A fitted model's guesses for real and hypothetical materials (not first-principles results)

We ran ML-RPBE on a (0001) slab of Al3 As2 S6 Sc3 (No. 156) and found that its hydrogen adsorption energy calculated with the RPBE functional is 1.10 eV.
When a (01-12) slab of vanadium niobium germanide (V₃Nb₃Ge₂) (No. 155) is calculated with an ML model of the study of adsorption in HSE06+D4 (starting from r²SCAN's structures), the HSE06+D4 adsorption energy of oxygen is -2.84 eV.
We ran an ML model of the study of adsorption in HSE06 (starting from r²SCAN+rVV10's structures) on a (101) slab of iron rhodium germanide (FeRh₄Ge₂) (No. 139) and found that its energy of adsorption of CO from the Heyd–Scuseria–Ernzerhof (HSE06) functional is -1.90 eV.
We ran ML-RPBE on a (11-22) slab of Cs1 Fe1 Se3 Te1 Th2 Y3 (No. 143) and found that its hydrogen adsorption energy calculated with the RPBE functional is -0.67 eV.
We ran an ML model of the study of adsorption in HSE06 (starting from r²SCAN's structures) on the (111) surface of Mg3Sb (Cmcm) and found that its energy of adsorption of OH from the Heyd–Scuseria–Ernzerhof (HSE06) functional is -1.71 eV.
We ran an ML model of the study of adsorption in HSE06 (starting from r²SCAN's structures) on a (001) slab of actinium niobium silicide (AcNbSi) (No. 129) and found that its E_ads(O) from HSE06 is -1.90 eV.
When a (111) slab of beryllium tin boride (BeSnB) (No. 216) is calculated with ML-RPBE, the hydrogen adsorption energy calculated with the RPBE functional is -0.45 eV.
When the (112) surface of Hf2TaBi (P4/nmm) is calculated with ML-RPBE, the oxygen adsorption energy calculated with the RPBE functional is -2.62 eV.
We ran ML-RPBE on a (001) slab of Ho-Co-In compound HoCo₂In (No. 51) and found that its hydrogen adsorption energy calculated with the RPBE functional is -0.25 eV.
When the (001) surface of CaCu2P4 (Fddd) is calculated with an ML model of the study of adsorption in HSE06 (starting from r²SCAN's structures), the energy of adsorption of CO from the Heyd–Scuseria–Ernzerhof (HSE06) functional is -0.67 eV.
When a (10-1) slab of Ag1 C1 Mo1 O8 Te1 (No. 2) is calculated with ML-r2SCAN, the r²SCAN adsorption energy of CH₃ is 0.90 eV.
When a (001) slab of hafnium platinum silicide (HfPt₅Si) (No. 123) is calculated with ML-RPBE, the ΔE_ads(CO) at the RPBE level is -0.88 eV.
When a (001) slab of palladium platinum antimonide (PdPt₃Sb₂) (No. 12) is calculated with ML-BEEF-vdW, on RPBE's structures, the E_ads(H) from BEEF-vdW is -0.12 eV.
When a (110) slab of Co-Ni-Be compound CoNiBe₆ (No. 123) is calculated with ML-RPBE, the oxygen adsorption energy calculated with the RPBE functional is -1.75 eV.
When a (110) slab of lithium nickel oxide (Li₆Ni₂O₇) (No. 2) is calculated with ML-RPBE, the ΔE_ads(OH) at the RPBE level is 1.07 eV.
When a (112) slab of zinc manganese tungsten sulfide (Zn₂MnWS₆) (No. 12) is calculated with ML-r2SCAN, the r²SCAN adsorption energy of OH is 0.16 eV.
We ran ML-r2SCAN on a (100) slab of cesium sodium tantalum phosphide (CsNa₂TaP₈) (No. 126) and found that its Ead of H using r²SCAN is 0.47 eV.
We ran ML-RPBE on the (100) surface of AlB12C6N10 (Pmm2) and found that its hydrogen adsorption energy calculated with the RPBE functional is -0.26 eV.
We ran ML-r2SCAN on a (110) slab of Ba-Zn-In compound Ba₃ZnIn (No. 63) and found that its r²SCAN adsorption energy of NH₃ is -0.61 eV.
When the (011) surface of Y8Al21Cu3Pt18 (Immm) is calculated with ML-r2SCAN, the Ead of Cl using r²SCAN is -2.32 eV.
When a (11-1) slab of rhodium tantalum nitride (RhTa₁₁N₁₂) (No. 5) is calculated with ML-RPBE, the ΔE_ads(CO) at the RPBE level is -2.06 eV.
When a (101) slab of B1 Si1 W4 (No. 124) is calculated with ML-RPBE, the sulfur adsorption energy calculated with the RPBE functional is -2.53 eV.
When a (113) slab of Y-Mg-Fe compound YMg₁₄Fe (No. 38) is calculated with an ML model of the study of adsorption in HSE06 (starting from r²SCAN's structures), the energy of adsorption of H₂O from the Heyd–Scuseria–Ernzerhof (HSE06) functional is -0.70 eV.
We ran an ML model of the study of adsorption in HSE06 (starting from r²SCAN's structures) on a (01-12) slab of trigonal Ti₂C (No. 166) and found that its E_ads(O) from HSE06 is -3.30 eV.
When a (0001) slab of tantalum germanide (Ta₅Ge₃) (No. 193) is calculated with ML-r2SCAN, the Ead of H using r²SCAN is -1.29 eV.
We ran ML-RPBE on a (010) slab of Hf2 La4 N8 Ti1 Zr1 (No. 25) and found that its ΔE_ads(CO) at the RPBE level is -1.29 eV.
When a (001) slab of Cu-Ba compound Cu₂₁Ba₁₉ (No. 1) is calculated with ML-RPBE, the hydrogen adsorption energy calculated with the RPBE functional is -0.43 eV.
When a (221) slab of Co-Ga-Al compound Co₅Ga₄Al (No. 123) is calculated with ML-BEEF-vdW, on RPBE's structures, the E_ads(H) from BEEF-vdW is -0.49 eV.
We ran an ML model of the study of adsorption in HSE06+D4 (starting from r²SCAN+rVV10's structures) on the (10-14) surface of Y4ZrAlC3N2 (R-3m) and found that its HSE06+D4 adsorption energy of chlorine is -2.77 eV.
We ran ML-RPBE on a (010) slab of Ag4 Al1 Hg2 S14 Sn2 Tb3 (No. 7) and found that its oxygen adsorption energy calculated with the RPBE functional is 1.35 eV.
We ran ML-RPBE on a (110) slab of aluminum oxide (AlO₂) (No. 136) and found that its carbon adsorption energy calculated with the RPBE functional is 3.59 eV.
When the (0001) surface of V2Ga2Se (P63/mmc) is calculated with an ML model of the study of adsorption in HSE06+D4 (starting from r²SCAN's structures), the HSE06+D4 adsorption energy of oxygen is -1.00 eV.